Machine-learning estimates, not calculations

Task: estimate the ML-estimated HSE06 result for Mg at a Hf site beside substitutional B on the Hf sublattice in monoclinic HfO2.
Answer: energy gain upon B_Hf(+1) + Mg_Hf(0) → B_Hf–Mg_Hf(+1) 1.53 eV

Q: What does ML-predicted HSE06 give for a K atom occupying a Ga site beside an As_Ga substitution in zinc-blende GaAs?
A: The binding energy (positive if they attract) (between neutral defects) is 1.75 eV.

Task: estimate the estimated HSE06 result for a Cl atom at an interstitial site beside Hf on the Mo site in 2H-MoS2 (space group P63/mmc).
Answer: binding energy associated with Hf_Mo(-1) + Cl_i(+1) → Hf_Mo–Cl_i(0) 1.12 eV

Q: What does estimated HSE06 give for a Zr_La substitution next to interstitial N in rhombohedral LaAlO3?
A: The complex binding energy for total charge +4 is 0.68 eV.

Task: estimate the ML-estimated HSE06 result for the nearest-neighbour pair of Cl on the C sublattice and N on the C sublattice in 4H-SiC (space group P63mc).
Answer: binding energy of the -1 complex 0.82 eV

Q: What does ML-HSE06 give for Li on Zn's site next to interstitial F in zinc-blende ZnSe?
A: The Fermi-level-dependent binding energy at the conduction band's bottom is -0.2 eV.

Task: estimate the surrogate HSE06 result for a nearest-neighbor pair of interstitial iron and cadmium replacing a gallium atom in wurtzite GaN (space group P63mc).
Answer: binding energy (positive if they attract) (Fermi level at the conduction band's bottom) 0.3 eV

Task: estimate the ML-estimated HSE06 result for substitutional Fe on the Sc site immediately neighbouring W at a site normally held by Sc in cubic Sc2O3 (space group Ia-3).
Answer: binding energy (positive if they attract) (Fe_Sc(-2) + W_Sc(-1) → Fe_Sc–W_Sc(-3)) 0.36 eV

Task: estimate the ML-estimated HSE06 result for an interstitial O atom next to the Co interstitial in zinc-blende InP (space group F-43m).
Answer: binding energy for E_F pinned at mid-gap 0.31 eV

Q: What does ML-HSE06 give for Li occupying one Mg site immediately neighbouring Cd on the Mg sublattice in MgO (space group Fm-3m)?
A: The binding energy for Cd_Mg(0) + Li_Mg(-1) → Cd_Mg–Li_Mg(-1) is 0.07 eV.

Q: What does surrogate HSE06 give for C on O's site next to N on O's site in β-Ga2O3 (space group C2/m)?
A: The binding energy of the pair in charge state +4 is 1.74 eV.

Task: estimate the surrogate HSE06 result for a single Ga atom replacing O adjacent to one C atom in place of a host Si atom in α-quartz SiO2.
Answer: energy lowering upon pairing, C_Si(0) + Ga_O(+1) → C_Si–Ga_O(+1) 3.22 eV

Task: estimate the ML-predicted HSE06 result for the Li-on-La substitution with a single Be interstitial as its nearest neighbour in hexagonal La2O3.
Answer: binding energy in the neutral charge state 6.91 eV

Task: estimate the ML-HSE06 result for the Ca-on-Al substitution directly beside substitutional Hf on the Al site in α-Al2O3.
Answer: pair binding energy for a Fermi level at the conduction band's bottom -0.14 eV

Q: What does surrogate DFT-HSE06 give for a substitutional vanadium dopant adjacent to interstitial H in germanium?
A: The pair binding energy (isolated defects minus complex) for vanadium$_{Ge}^{1-}$ + H$_{i}^{1+}$ -> (vanadium$_{Ge}$–H$_{i}$)$^{0}$ is 1.19 eV.

Q: What does estimated HSE06 give for As substituting for W and the Cr_i defect side by side in 2H-WSe2?
A: The binding energy with pair and constituents neutral is 1.76 eV.

Task: estimate the estimated HSE06 result for the nearest-neighbour pair of the Cr interstitial and Al occupying one Ge site in SiGe, ordered as zinc blende (the real alloy is random).
Answer: binding energy (positive if they attract) (Al_Ge(-1) + Cr_i(+2) → Al_Ge–Cr_i(+1)) 0.99 eV

Task: estimate the ML-HSE06 result for the Ag_Si-F_i complex in silicon.
Answer: binding energy with pair and constituents neutral 1.47 eV

Task: estimate the ML-HSE06 result for a complex of a vacancy on the nitrogen site and a carbon interstitial in wurtzite AlN.
Answer: fixed-charge binding energy for v_N(+1) + C_i(-2) → v_N–C_i(-1) 3.7 eV

Q: What does surrogate HSE06 give for the 1NN complex of Be occupying one B site with W substituting for B in cubic BN?
A: The binding energy of the complex formed via Be_B(-1) + W_B(-1) → Be_B–W_B(-2) is -0.35 eV.

Q: What does ML-estimated HSE06 give for a complex of iron at a zirconium site and a zirconium vacancy in ZrSiO4 (space group I41/amd)?
A: The defect-pair binding energy for Fe_Zr(-1) + v_Zr(-1) → Fe_Zr–v_Zr(-2) is 0.39 eV.

Task: estimate the estimated HSE06 result for the Sr_Zr-Ti_Hf complex in HfZrO4 (space group Pc) (an ordered alloy).
Answer: association energy for Sr_Zr(-2) + Ti_Hf(0) → Sr_Zr–Ti_Hf(-2) 0.35 eV

Task: estimate the estimated HSE06 result for interstitial H beside O at a Te site in zinc-blende CdTe (space group F-43m).
Answer: binding energy (positive if they attract) (Fermi level at the valence band's top) 0.86 eV

Task: estimate the ML-HSE06 result for Ga at a site normally held by O immediately neighbouring a single Ca atom replacing Ti in tetragonal SrTiO3.
Answer: binding energy (positive if they attract) (Fermi level at mid-gap) 0.93 eV

Q: What does ML-estimated HSE06 give for In on the Zn site next to Mo substituting for Zn in wurtzite ZnO (space group P63mc)?
A: The defect-pair binding energy for In_Zn(+1) + Mo_Zn(+3) → In_Zn–Mo_Zn(+4) is -1.38 eV.

Task: estimate the surrogate HSE06 result for the N monovacancy in the first coordination shell of Cu at an interstitial site in orthorhombic Si2N2O.
Answer: binding energy associated with v_N(-1) + Cu_i(-1) → v_N–Cu_i(-2) 1.66 eV

Q: What does surrogate HSE06 give for the first-neighbour pair formed by the Hf-on-Ga substitution and one H atom in an interstitial position in crystalline InGaZnO4, with Ga and Zn ordered in rows?
A: The pair binding energy for a Fermi level at the conduction band's bottom is -0.14 eV.

Task: estimate the ML-HSE06 result for W on the In sublattice adjacent to the Cl_i defect in bixbyite In2O3 (space group Ia-3).
Answer: binding energy (positive if they attract) (W_In(+3) + Cl_i(+1) + e⁻ → W_In–Cl_i(+3)) -0.51 eV

Task: estimate the ML-predicted HSE06 result for an empty As lattice site adjacent to W on the Al sublattice in zinc-blende AlAs (space group F-43m).
Answer: binding energy (positive if they attract) (W_Al(-1) + v_As(-1) → W_Al–v_As(-2)) 1.53 eV

Q: What does ML-estimated HSE06 give for the 1NN complex of one Hf atom in place of a host Zn atom with Na on the Zn sublattice in zinc-blende ZnS (space group F-43m)?
A: The complex binding energy, Hf_Zn(+2) + Na_Zn(-1) → Hf_Zn–Na_Zn(+1) is 0.92 eV.

Task: estimate the estimated HSE06 result for the first-neighbour pair formed by substitutional Te on the O site and a single Ni interstitial in anatase TiO2.
Answer: binding energy (positive if they attract) (Te_O(+2) + Ni_i(+2) → Te_O–Ni_i(+4)) -0.08 eV

Q: What does surrogate HSE06 give for a complex of interstitial chromium and interstitial copper in litharge-type SnO?
A: The binding energy of the +3 complex is -0.12 eV.